Estimated by a model fitted to DFT

cubic TiN (100) with a trigonal TiSe<sub>2</sub> (0001) overlayer by ML-estimated r2SCAN+rVV10 -> work of separation 1.19 J/m²
P63/mmc WS2(0001) on R-3m KLaO2(0001) by ML-estimated r2SCAN+rVV10 -> work of separation 0.26 J/m²
orthorhombic Y<sub>3</sub>Ge<sub>4</sub> (001) with an α-Tl (10-10) overlayer by ML-estimated r2SCAN+rVV10 -> work of separation 1.2 J/m²
cubic MgPd (110) with an orthorhombic Pd<sub>7</sub>Se<sub>4</sub> (010) overlayer by ML-estimated r2SCAN+rVV10 -> work of separation 2.13 J/m²
hexagonal BeO (10-10) with a rhombohedral CuRhO<sub>2</sub> (11-20) overlayer by ML-estimated r2SCAN+rVV10 -> work of separation 1.22 J/m²
cubic Laves phase LuIr<sub>2</sub> (100) with a body-centered cubic V (111) overlayer by ML-estimated r2SCAN+rVV10 -> work of separation 5.44 J/m²
rhombohedral Ti<sub>2</sub>O<sub>3</sub> (0001) with a hexagonal Ti (0001) overlayer by ML-estimated r2SCAN+rVV10 -> work of separation 3.59 J/m²
tetragonal K2PtCl4(201)/tetragonal ZrO2(100) interface by ML-estimated r2SCAN+rVV10 -> work of separation 0.55 J/m²
δ-TaNi<sub>3</sub> (010) with a hexagonal LaGa<sub>2</sub> (10-12) overlayer by ML-estimated r2SCAN+rVV10 -> work of separation 3.74 J/m²
tetragonal BaS<sub>3</sub> (100) with a hexagonal Ru (0001) overlayer by ML-estimated r2SCAN+rVV10 (remark: this method failed a lab check: work of separation) -> work of separation 2.86 J/m²
hexagonal NaO (0001) with a hexagonal Cd (0001) overlayer by ML-estimated r2SCAN+rVV10 (remark: this method failed a lab check: work of separation) -> work of separation 0.4 J/m²
zinc-blende AgI (100) with a trirutile-type Bi<sub>2</sub>MgO<sub>6</sub> (110) overlayer by ML-estimated r2SCAN+rVV10 -> work of separation 0.68 J/m²